Machine-learning estimates, not calculations

Calculations on the Si-on-Zr substitution in the first coordination shell of Ge at a site normally held by Zr in monoclinic ZrO2 with estimated HSE06 (remark: shallow levels aren't counted) yield a E(+2/+1) − E_VBM of 0.35 eV.

With estimated HSE06, we obtain for a complex of La substituting for Hf and a single Hf vacancy at nearest-neighbour separation in monoclinic HfO2 (space group P21/c) (remark: shallow levels aren't counted) a thermodynamic -1/-3 level above the valence band of 2.14 eV.

Calculations on the N vacancy and the Mg-on-Ga substitution on neighbouring sites in wurtzite GaN with ML-HSE06 (remark: shallow levels aren't counted) yield a +2/0 charge-state transition energy above the VBM of 0.77 eV.

Calculations on the first-neighbour pair formed by Y occupying one Ga site and one Cl atom in an interstitial position in monoclinic Ga2O3 with ML-HSE06 (remark: shallow levels aren't counted) yield a ε(+1/0) referenced to the valence band edge of 2.65 eV.

With ML-HSE06, we obtain for the P_Al-Zn_Al pair in α-Al2O3 (remark: shallow levels aren't counted) a thermodynamic charge transition level (+1/-1) from the valence band of 5.32 eV.